Values estimated by a neural network:

Formula; Symmetry; System; Theory; Remark; Result
Nb2Mn2Ir2GaSi; P-4m2, No. 115; -; ML-r2SCAN; -; estimated bandgap 0.00 eV
NiAl (110) deposited on δ-MoN-type MoN (0001); -; -; ML-r²SCAN+rVV10; this method failed a lab check; separation work 3.00 J/m2
aragonite-type NdBO3 (011) on monoclinic BiScO3 (010); -; -; ML-r²SCAN+rVV10 with HSE06 band edges; 4f levels left out; valence band step from BiScO3 to NdBO3 -0.38 eV
Tb7YZr21Ir15; Fmm2, No. 42; -; ML-r2SCAN; -; bulk modulus B0 127 GPa
Ba2Sr3BiPCl4; P212121; at 300 K; ML-r²SCAN+rVV10; -; lattice thermal conductivity κl in the absence of isotopic disorder 0.86 W/m-K
InIrAl; R3, No. 146; -; ML-r2SCAN; -; shear elastic modulus 55 GPa
MgNiZn; Imma; (211) surface; ML-RPBE; -; RPBE Ead(CO) -1.53 eV
amorphous Si78Cs14P8 oxide; -; -; ML-r²SCAN+rVV10; a learned potential made the glass; density ρ 2.51 g/cm³
Co2IrPd4; Amm2, No. 38; (013)-oriented surface; ML-r2SCAN; -; vacuum work function 4.95 eV
YSe on BeTe(110); -; -; ML-r²SCAN with HSE06 band edges; this method failed a lab check; n-type Schottky barrier 1.74 eV
Si0.88N0.12 glass (mass density 2.270 g cm⁻³); -; -; ML-r²SCAN+rVV10; a learned potential made the glass; Young modulus 118 GPa
CuRhO2; R-3m, No. 166; vacant O site; ML-r²SCAN with HSE06 band edges; further charges may be stable; (−/0) CTL above the VBM 1.71 eV
amorphous Ge21As21Se24Te34; -; -; ML-r²SCAN+D3; a learned potential made the glass; estimated band gap Eg excluding band-tail states 1.19 eV
ScCo4Al8; Amm2, No. 38; -; ML-r2SCAN; -; estimated bandgap 0.00 eV
BeSiN2; P-4m2, No. 115; -; ML-r²SCAN, quasi-harmonic to first order; -; r²SCAN orientation-averaged coefficient of linear thermal expansion at room temperature 3.1 ppm/K
orthorhombic SnS (100) on cubic InSb (110); -; -; ML-r²SCAN+rVV10 with HSE06 band edges; -; valence band step from InSb to SnS -0.27 eV
V12AuAl3; Pmmm, No. 47; (010)-oriented surface; ML-r2SCAN; -; vacuum work function 4.14 eV
CoSi2 (110)–monolayer SnS interface; -; -; ML-r²SCAN+rVV10; -; Wad (unrelaxed) 1.46 J/m2
ordered Al0.5In0.5SiGeSb; Cc, No. 9; (010)-oriented surface, from the bulk band edges; ML-HSE06; -; VBM depth below vacuum 4.80 eV
ScNi5Al2; I4/mmm, No. 139; -; ML-r2SCAN; -; formation energy from the elements -0.51 eV/atom
trigonal La2O2Se (0001) on α-Ge3N4 (10-10); -; -; ML-r²SCAN+rVV10 with HSE06 band edges; -; valence band step from Ge3N4 to La2O2Se 0.44 eV
HfO2-SiO2 glass (30 mol% SiO2, balance HfO2); -; -; ML-r²SCAN+rVV10; a learned potential made the glass; E_form -3.47 eV/atom
Al4SiS4; F-43m, No. 216; -; ML-r2SCAN; -; formation energy from the elements -0.89 eV/atom
RbNbTe3; P2_12_12_1, No. 19; -; ML-r²SCAN+rVV10; -; bulk modulus B0 21.6 GPa
La4Rh3–GaN (000-1) interface; -; -; ML-r2SCAN; -; interfacial energy 0.70 J/m2
ScRh–β-Ga2O3 (-201) interface; -; -; ML-r²SCAN with HSE06 band edges; this method failed a lab check; n-type Schottky barrier -0.27 eV
LaScO3/PbTiO3 heterostructure on a (001) SrHfO3 substrate; -; -; an ML model of a dielectric-dependent hybrid+SOC; this method failed a lab check; conduction band step from LaScO3 to PbTiO3 -2.77 eV
ScZrCu; I4mm, No. 107; -; ML-r2SCAN; -; estimated bandgap 0.00 eV
BaSr2O3; Immm; (001) surface; ML-r2SCAN; -; surface energy 0.54 J/m2
C4H8MnN2O6; C2/c, No. 15; -; ML-HSE06; -; ion-clamped dielectric constant 2.38
Ba2In3Sn4; Cmce; -; ML-r2SCAN; -; estimated bandgap 0.00 eV
Na2GeO3; Cc, No. 9; -; ML-r2SCAN; without LO-TO splitting; highest-frequency Γ mode without LO–TO splitting 816 1/cm